## rhombohedral Be$_{2}$ThDy$_{3}$N$_{2}$ (space group R$\bar{3}$m, rhombohedral), neutral nitrogen monovacancy
ML-DFT (r2SCAN) results
remark: 4f moments left out
change of the net moment by a vacancy: 0.000 μB

## tetragonal AgScMg (space group P4/nmm, tetragonal)
ML-DFT (r2SCAN) results
bulk over shear modulus: 1.96

## diamond(110) with a Hf$_{2}$Au overlayer
ML-r2SCAN with HSE06 band edges results
remark: this method failed a lab check
hole barrier: 1.01 eV

## triclinic Rh$_{2}$Ni$_{9}$Cu$_{5}$La$_{3}$Ba (space group P1, triclinic)
ML-DFT (r2SCAN) results
rms Fermi velocity: 2.28 ×10⁵ m/s

## TiPtZn2 (space group Fm-3m)
ML-DFT (r2SCAN) results
volume: 14.4 Å³/atom

## orthorhombic NdFeZn$_{2}$O$_{5}$ (space group Pma2, orthorhombic)
ML-r2SCAN+U results
Young's modulus: 147 GPa

## BaIn2BiSe (space group P-3m1)
ML-r2SCAN+rVV10 results
cohesive energy: 3.46 eV/atom

## AgBi5S8 (space group C2/m)
ML-r2SCAN+rVV10 and r2SCAN results
mean longitudinal polar phonon: 24.6 meV

## tetragonal LuYAs$_{2}$O$_{8}$ (space group P$\bar{4}$2$_{1}$m, tetragonal)
ML-PBEsol+U results
total infrared intensity: 7977 km/mol

## Zn3TeSe2 (space group Cc), at 300 K
ML-r2SCAN+rVV10 results
lattice thermal conductivity: 11.7 W/(m K)

## GaP0.6875Sb0.3125/Al0.1875Ga0.8125As0.125P0.875 on GaAs(001)
ML-HSE06 + spin-orbit coupling results
estimated first layer's gap: 1.45 eV

## cubic AuAgS (space group F$\bar{4}$3m, cubic)
ML-r2SCAN + spin-orbit coupling results
valence spin splitting: 0.96 meV